Compound & Symmetry & System & Functional & Remark & Charge-state transition level (0/1-) referenced to the VBM [eV] \\
\hline
copper gallium aluminum telluride Cu$_2$GaAlTe$_4$ & I-4 & magnesium replacing gallium & ML-DD-RSH-CAM & further charges may be stable & 0.02 \\
Rb$_3$Ag$_2$HP$_4$O$_{14}$ & P-1 & hydrogen-site vacancy & ML-HSE06 & further charges may be stable & 0.90 \\
Y$_3$CuGeS$_7$ & P6$_3$ & iron replacing sulfur & ML-HSE06 & further charges may be stable & 1.81 \\
beryllium monoxide & P6$_3$mc & nitrogen replacing oxygen & ML-HSE06 & further charges may be stable & 2.61 \\
barium lanthanum oxide BaLa$_2$O$_4$ & C2/m & interstitial oxygen & ML-r²SCAN+rVV10 with HSE06 band edges & further charges may be stable & 1.75 \\
zinc monosulfide & R3m & zinc-site vacancy & ML-HSE06 & further charges may be stable & 0.88 \\
calcium zirconium nitride CaZrN$_2$ & R-3m & lithium replacing calcium & ML-r²SCAN with HSE06 band edges & further charges may be stable & 0.00 \\
cesium lithium indium arsenide Cs$_2$LiInAs$_2$ & Cmce & arsenic-site vacancy & ML-DD-RSH-CAM & further charges may be stable & 1.62 \\